Machine-learned estimates follow: all values approximate what the named method would give, and none is a calculation or measurement. Some random noise has been added.

Within the ML-predicted r2SCAN+rVV10 approximation, the relaxed adhesion energy (work per area to split the interface, minimized over which surface keeps the impurity) for an interface holding 9.2 atoms of S per square nanometre between Au(111) and WO3(001) (monoclinic tungsten trioxide structure) (remark: this method failed a lab check: a work of adhesion's change between two substrates) takes the value 0.41 J/m2.
With ML-predicted r2SCAN, the relaxed separation energy per unit area for Sn(100) on Ta2O5(100) (B-type pentoxide structure) with 13.1 atoms/nm² of B between them (remark: not checked against measurements) is about 0.56 J/m2.
Evaluating the interfacial segregation energy (energy at the preferred interface site, taking the semiconductor interior as zero) for a single C atom replacing Ge at the interface of Ge(111) with an overlayer of Be (remark: an idealized interface) with ML-predicted r2SCAN gives -0.49 eV.
The ML-predicted r2SCAN value of the segregation energy per atom (most stable interface position minus a position inside the semiconductor) for substitutional Mg located at the Si(001)/Ti3Au boundary (remark: an idealized interface) is about -2.8 eV.
Question: For MoSi2(001) (molybdenum disilicide structure) covered first with 9.8 atoms/nm² of H and then with Al(001) (remark: this method has passed no lab check, and failed one on pairs that react), what is the relaxed separation energy per unit area in ML-predicted r2SCAN+rVV10? Answer: 1.82 J/m2.
